# Output of a DFT surrogate

compound & space group & case & method & remark & result \\
\hline
Fe2GeCl8 & C2/m, #12 & - & ML-r2SCAN+rVV10 & - & electron effective mass 11 mₑ \\
BeCd3TeSe3 & P3c1, #158 & Te-on-Cd antisite defect (TeCd) & ML-hybrid DFT (HSE06) & further charges may be stable & (0/-1) thermodynamic transition level above the valence band edge 1.2 eV \\
CaFe2S4 & P21/c & - & ML-hybrid DFT (HSE06) & - & ΔH_f -1.1 eV per atom \\
Sr2B2O5(001)/KHgF3(100) interface & - & - & ML-r2SCAN+rVV10 with HSE06 band edges & - & valence-band offset (Sr2B2O5 minus KHgF3) 0.1 eV \\
WNi4/BAs(110) Schottky contact & - & - & ML-r2SCAN with HSE06 band edges & this method failed a lab check & Schottky barrier height for electrons 1.5 eV \\
Ag2CdSnSe2S2 & Fmm2, #42 & missing Ag atom (VAg) & ML-hybrid DFT (HSE06) & further charges may be stable & (0/-1) thermodynamic transition level above the valence band edge 0.0 eV \\
La2AuSn & Amm2, #38 & - & ML-DFT (r2SCAN) & - & ΔH_f -0.9 eV per atom \\
amorphous SiO2/HfO2 with an oxide layer of 50% La and 50% P & - & - & ML-DFT (r2SCAN) & a learned potential made the glass; this method failed a lab check; the HfO2 is largely crystalline & threshold-voltage change (ΔV_TH) -0.49 V \\
RaYbF5 (100) & C2/c, #15 & from the bulk band edges & ML-DFT (r2SCAN) & - & valence band maximum below the vacuum level 6.5 eV \\
KTa0.25Sb0.75O3/LaAl0.75In0.25O3 heterojunction on a (001) GdScO3 substrate & - & - & an ML model of a dielectric-dependent hybrid with spin–orbit coupling & this method failed a lab check & valence-band offset (KTa0.25Sb0.75O3 minus LaAl0.75In0.25O3) -0.6 eV \\
Ag2GeTeS2 & Cc, #9 & neutral missing Ag atom (VAg), μ_Ag at the Ag-rich limit & ML-r2SCAN+rVV10 & - & formation enthalpy 0.5 eV \\
GaAsSb (Sb fraction 0.3125)/InAlAs (In fraction 0.4375) heterojunction on a (001) In0.125Al0.875As substrate & - & - & ML-HSE06 with spin–orbit coupling & this method failed a lab check & valence-band offset (GaAs0.6875Sb0.3125 minus In0.4375Al0.5625As) 0.6 eV \\